ML estimates (not simulated directly)

formula & symmetry & system & theory & work function Φ [eV] \\
\hline
STeY3(10-1) surface & P21/m, no. 11 & - & ML-r2SCAN meta-GGA & 3.0 \\
Mo6Na3Pb3Pd6Te10(0001) surface & P-6m2, no. 187 & - & ML-r2SCAN meta-GGA & 2.8 \\
Cu5Au4Ni intermetallic & P4/m, no. 83 & (111) surface plane & ML-r2SCAN meta-GGA & 4.8 \\
V5Ga3Hg6Mo3 intermetallic & P-1, no. 2 & (10-2) surface plane & ML-r2SCAN meta-GGA & 4.3 \\